{"compound": "Au(111) bonded to SnO2(110)", "method": "ML-r²SCAN+rVV10 with HSE06 band edges", "electron barrier height [eV]": -0.04}
{"compound": "CrGdTeO6", "space_group": "#163", "system": "(0001) surface plane", "method": "ML-r2SCAN meta-GGA", "E_surf [J/m²]": 1.44}